Learned estimates of DFT results for possibly hypothetical materials.

Pm-3m KMgF3(110)/C2/m As2Te3(001) interface; ML-r2SCAN+rVV10 with HSE06 band edges; valence band lineup (film measured from the substrate): -5.60 eV
F-43m CdTe(111)B/R-3m CdCN2(01-12) interface, fit 2; ML-r2SCAN+rVV10 with HSE06 band edges; valence band lineup (film measured from the substrate): 0.62 eV